HTaO3 displays an ML-estimated enthalpy of formation of -2.53 eV/atom.
We take the ML-estimated formation enthalpy of Rb$_{4}$Ho$_{4}$Al$_{2}$O$_{11}$ to be -3.20 eV/at..